Surrogate-model predictions

We ran ML-predicted r2SCAN meta-GGA on W_i diffusion in 4H-SiC (q=+3) and found that its migration barrier is 2.5 eV.

When migration of the As_O–V_O pair in θ-Al2O3 (q=-1) is calculated with ML-predicted r2SCAN meta-GGA, the migration barrier is 4.12 eV.